Estimated by a model fitted to DFT

Formula  Method  Remark  Result
Fd-3m LaRu2(100) on Pm-3m SrTiO3(100)  ML-estimated r2SCAN+rVV10  this method failed a lab check: work of separation  ideal work of separation (W$_{sep}$) 2.47 J/m²
AgMg(110) on NiSi(111)  ML-estimated r2SCAN+rVV10  this method has passed no lab check, and failed one on pairs that react  separation work 2.33 J/m²
Fd-3m Ti2C(100) on Fm-3m PaN(111)  ML-estimated r2SCAN+rVV10  -  ideal work of separation (W$_{sep}$) 3.25 J/m²
Pm(0001) on a TbVO$_{4}$(100) substrate  ML-estimated r2SCAN+rVV10  this method failed a lab check: work of separation  ideal work of separation (W$_{sep}$) 2.28 J/m²
ZrGe(001) on a NiSi(001) substrate  ML-estimated r2SCAN+rVV10  -  ideal work of separation (W$_{sep}$) 2.42 J/m²
LiPd(10-10) on a NbFeSb(100) substrate  ML-estimated r2SCAN+rVV10  this method failed a lab check: work of separation  ideal work of separation (W$_{sep}$) 2.8 J/m²
LuMg(100) on a Zr(0001) substrate  ML-estimated r2SCAN+rVV10  -  ideal work of separation (W$_{sep}$) 2.77 J/m²
Zr(10-11) on a Ba$_{3}$As$_{2}$O$_{8}$(0001) substrate  ML-estimated r2SCAN+rVV10  this method failed a lab check: work of separation  ideal work of separation (W$_{sep}$) 0.78 J/m²
Sr$_{3}$SnO(100) on a CoPt(100) substrate  ML-estimated r2SCAN+rVV10  -  ideal work of separation (W$_{sep}$) 2.78 J/m²
Ag(100) on a TlF$_{3}$(010) substrate  ML-estimated r2SCAN+rVV10  this method failed a lab check: work of separation  ideal work of separation (W$_{sep}$) 1.6 J/m²
Pt$_{3}$Sn(111) on B-terminated TiB$_{2}$(0001)  ML-estimated r2SCAN+rVV10  this method has passed no lab check, and failed one on pairs that react  separation work 3.39 J/m²
Tm(0001) on a RbYS$_{2}$(0001) substrate  ML-estimated r2SCAN+rVV10  this method failed a lab check: work of separation  ideal work of separation (W$_{sep}$) 0.28 J/m²
Pm-3m YPt3(110) on Fm-3m Ni(100)  ML-estimated r2SCAN+rVV10  -  ideal work of separation (W$_{sep}$) 4.03 J/m²
cubic La(100) on a K$_{3}$Bi(0001) substrate  ML-estimated r2SCAN+rVV10  this method failed a lab check: work of separation  ideal work of separation (W$_{sep}$) 0.53 J/m²
ZnGa$_{2}$O$_{4}$(111) on a CsBr(110) substrate  ML-estimated r2SCAN+rVV10  -  ideal work of separation (W$_{sep}$) 1.03 J/m²
Sr$_{2}$Ru$_{3}$O$_{10}$(100) on a V$_{3}$Si(111) substrate  ML-estimated r2SCAN+rVV10  -  ideal work of separation (W$_{sep}$) 3.66 J/m²
Im-3m K(110) on P21/c Bi2O3(10-1)  ML-estimated r2SCAN+rVV10  this method failed a lab check: work of separation  ideal work of separation (W$_{sep}$) 0.86 J/m²
Ta$_{2}$Ni(101) on a Pt(111) substrate  ML-estimated r2SCAN+rVV10  -  ideal work of separation (W$_{sep}$) 5.87 J/m²
Nb$_{5}$Si$_{3}$(100) on a PtS(001) substrate  ML-estimated r2SCAN+rVV10  this method failed a lab check: work of separation  ideal work of separation (W$_{sep}$) 3.62 J/m²
GaS(0001) on a CaZn$_{2}$As$_{2}$(0001) substrate  ML-estimated r2SCAN+rVV10  -  ideal work of separation (W$_{sep}$) 0.29 J/m²
CoSi$_{2}$(110) on a NiSb(10-11) substrate  ML-estimated r2SCAN+rVV10  -  ideal work of separation (W$_{sep}$) 2.79 J/m²
ZrSi(001) on a MgCl$_{2}$(0001) substrate  ML-estimated r2SCAN+rVV10  this method failed a lab check: work of separation  ideal work of separation (W$_{sep}$) 0.3 J/m²
P63/mmc AlTi4N3(0001) on R-3m RbLuS2(0001)  ML-estimated r2SCAN+rVV10  this method failed a lab check: work of separation  ideal work of separation (W$_{sep}$) 0.38 J/m²
Re(0001) on zinc blende-structured BN(110)  ML-estimated r2SCAN+rVV10  this method failed its lab check  separation work 2.41 J/m²
Lu$_{2}$Si$_{2}$O$_{7}$(110) on a ScNiBi(100) substrate  ML-estimated r2SCAN+rVV10  -  ideal work of separation (W$_{sep}$) 1.12 J/m²
Ti$_{5}$Si$_{3}$(10-10) on a Th(100) substrate  ML-estimated r2SCAN+rVV10  -  ideal work of separation (W$_{sep}$) 2.83 J/m²
Ag(111) on AlF$_{3}$(11−20)  ML-estimated r2SCAN+rVV10  this method failed a lab check: a work of adhesion's change between two substrates  separation work 0.28 J/m²
cubic C(111) on an Ag$_{5}$SbS$_{4}$(010) substrate  ML-estimated r2SCAN+rVV10  -  ideal work of separation (W$_{sep}$) 2.24 J/m²
P4/mbm RbAlF4(001) on R-3m Ba2NF(10-14)  ML-estimated r2SCAN+rVV10  -  ideal work of separation (W$_{sep}$) 0.22 J/m²
V(111) on a TiAl(001) substrate  ML-estimated r2SCAN+rVV10  -  ideal work of separation (W$_{sep}$) 4.24 J/m²
MgB$_{2}$(10-11) on a PdHg(110) substrate  ML-estimated r2SCAN+rVV10  -  ideal work of separation (W$_{sep}$) 2.06 J/m²
BeTe(100) on a BaO(100) substrate  ML-estimated r2SCAN+rVV10  -  ideal work of separation (W$_{sep}$) 1.72 J/m²